Estimates for ideal, clean interfaces

Formula	Theory	Remark	Work of separation [J/m^2]
P3121 IrGe4(10-11) on Fm-3m Ag(110)	ML-predicted r²SCAN+rVV10	-	1.68
WSi2 (110)/K2MgH4 (001)	ML-predicted r²SCAN+rVV10	this method failed a lab check: work of separation	1.12
TaB2 (10-11)/YAlO3 (001)	ML-predicted r²SCAN+rVV10	this method failed a lab check: work of separation	1.58
P4/mmm CoPt(100) on Fm-3m Pt(111)	ML-predicted r²SCAN+rVV10	-	4.27